Neural-network predictions for possibly hypothetical materials:

[an ML model of the study of adsorption in HSE06 (starting from r2SCAN's structures)] (001)-oriented IrMg₂As₂ surface [C2/m, No. 12]: H₂O adsorption energy (HSE06) = -0.61 eV
[ML-r2SCAN+rVV10] (0001)-oriented Mo₂WSe₂S₄ surface [P3m1, No. 156]: ionisation energy = 5.50 eV
[ML-r2SCAN, quasi-harmonic to first order] BaBe3B4C2N4 [Cmce]: direction-averaged linear expansion coefficient α_L(300 K) computed with the r2SCAN functional = 5.0 ×10⁻⁶ K⁻¹
[ML-r2SCAN+rVV10 with HSE06 band edges] LiO(11-20)/Ag₃PS₄(010): valence band offset ΔE_v (positive if lower in the substrate) = -0.81 eV